Surrogate-model predictions

[ML-predicted r²SCAN+rVV10] Pm-3n Nb3Sn(100) on C2/m Ni3Sn4(20-1): work of separation = 3.2 J/m²
[ML-predicted r²SCAN+rVV10] AgMg(110) bonded to MgB2(10−11) (aluminium diboride structure) (remark: this method has passed no lab check, and failed one on pairs that react): work of separation = 1.8 J/m²
[ML-predicted r²SCAN+rVV10] Cu3Au(111) on VSi2(0001) (C40 structure) (remark: this method has passed no lab check, and failed one on pairs that react): work of separation = 3.1 J/m²
[ML-predicted r²SCAN+rVV10] P63/mmc MnBi(10-10) on P-62m SrAs(10-10) (remark: this method failed a lab check: work of separation): work of separation = 1.1 J/m²
[ML-predicted r²SCAN+rVV10] tetragonal AgAlSe2(101) covered by CsCl-type YAg(100) (remark: this method failed a lab check: work of separation): work of separation = 2.4 J/m²
[ML-predicted r²SCAN+rVV10] zinc-blende AgI(110) covered by rutile-type RuO2(110) (remark: this method failed a lab check: work of separation): work of separation = 0.8 J/m²
[ML-predicted r²SCAN+rVV10] orthorhombic TiGe2(010) covered by cubic ScPt3(111): work of separation = 3.3 J/m²
[ML-predicted r²SCAN+rVV10] tetragonal KAgO(110) covered by tetragonal FePt(101) (remark: this method failed a lab check: work of separation): work of separation = 0.6 J/m²
[ML-predicted r²SCAN+rVV10] Cu(111) on OsB2(210) (ruthenium diboride structure) (remark: this method has passed no lab check, and failed one on pairs that react): work of separation = 3.2 J/m²
[ML-predicted r²SCAN+rVV10] tetragonal TaAs(103) covered by cubic MgAu(111): work of separation = 1.6 J/m²
[ML-predicted r²SCAN+rVV10] hexagonal MgTe(10-10) covered by TiAl3-type NbGa3(101) (remark: this method failed a lab check: work of separation): work of separation = 1.1 J/m²
[ML-predicted r²SCAN+rVV10] Rh(111) on BiOCl(001) (matlockite structure) (remark: this method failed a lab check: a work of adhesion's change between two substrates): work of separation = 0.6 J/m²
[ML-predicted r²SCAN+rVV10] P212121 Ag2SiO3(011) on R-3m RbTbS2(10-14): work of separation = 1.2 J/m²
[ML-predicted r²SCAN+rVV10] rhombohedral KPrTe2(10-14) covered by TiSi2(111) [Fddd] (remark: this method failed a lab check: work of separation): work of separation = 0.7 J/m²
[ML-predicted r²SCAN+rVV10] cubic YB6(111) covered by TaN(10-10) [P-6m2]: work of separation = 1.7 J/m²
[ML-predicted r²SCAN+rVV10] Pb(001) bonded to PtSi(210) (MnP structure) (remark: this method has passed no lab check, and failed one on pairs that react): work of separation = 1.4 J/m²
[ML-predicted r²SCAN+rVV10] orthorhombic BaBr2(100) covered by tetragonal YB4(001) (remark: this method failed a lab check: work of separation): work of separation = 0.8 J/m²
[ML-predicted r²SCAN+rVV10] cubic LuS(100) covered by cubic V3Si(100): work of separation = 2.1 J/m²
[ML-predicted r²SCAN+rVV10] Co(0001) bonded to Ta-terminated TaN(0001) (tungsten carbide structure) (remark: this method has passed no lab check, and failed one on pairs that react): work of separation = 5.9 J/m²
[ML-predicted r²SCAN+rVV10] rhombohedral RbLaO2(0001) covered by hexagonal C(0001) (remark: this method failed a lab check: work of separation): work of separation = 0.2 J/m²
[ML-predicted r²SCAN+rVV10] P-4m2 InGaP2(001) [zincblende (100)] on R-3m CuInO2(01-12): work of separation = 0.7 J/m²
[ML-predicted r²SCAN+rVV10] orthorhombic CrB(111) covered by hexagonal Tc(10-10): work of separation = 4.7 J/m²
[ML-predicted r²SCAN+rVV10] InSe(0001) [P6_3/mmc] covered by orthorhombic HfSi2(021) (remark: this method failed a lab check: work of separation): work of separation = 0.3 J/m²
[ML-predicted r²SCAN+rVV10] hexagonal Zr(10-11) covered by cubic SrTl(111): work of separation = 2.1 J/m²
[ML-predicted r²SCAN+rVV10] orthorhombic BaSiN2(010) covered by orthorhombic perovskite YScO3(100): work of separation = 0.6 J/m²
[ML-predicted r²SCAN+rVV10] cubic TaIr3(100) covered by rutile-type RuO2(110): work of separation = 3.8 J/m²
[ML-predicted r²SCAN+rVV10] cubic C(111) covered by tetragonal InGaSb2(100) [zincblende (110)]: work of separation = 2.7 J/m²
[ML-predicted r²SCAN+rVV10] P63/m Nb3Se4(11-20) on Fm-3m Pb(100): work of separation = 0.7 J/m²
[ML-predicted r²SCAN+rVV10] Pm-3m CoGa(110) on F-43m GaAs(110) (remark: this method failed a lab check: work of separation): work of separation = 1.5 J/m²
[ML-predicted r²SCAN+rVV10] tetragonal Pt2Si(101) covered by hexagonal PtSn(10-10): work of separation = 1.8 J/m²
[ML-predicted r²SCAN+rVV10] tetragonal InGaAs2(001) [zincblende (100)] covered by tetragonal SrNb4O6(001) (remark: this method failed a lab check: work of separation): work of separation = 1.3 J/m²
[ML-predicted r²SCAN+rVV10] hcp Er(0001) covered by trigonal Ta2C(0001): work of separation = 3.6 J/m²